{"formula": "Sc3RhS6", "sg": "R3", "xc": "ML-r²SCAN+rVV10", "mean lattice thermal conductivity with one isotope of each element at 300 K by the Boltzmann equation in r2SCAN [W/(m K)]": 6}